Within ML-r2SCAN, YbMg8V3O12 (space group P-3m1) is found to have a shear modulus G of 121 GPa.